# Predictions of a model fitted to DFT for possibly hypothetical materials

La2(SO4)3 (#15)
functional: ML-r2SCAN shifted to the HSE06 gap + SOC
optical absorption coefficient for vertical transitions at a wavelength of 589 nm: 0 per μm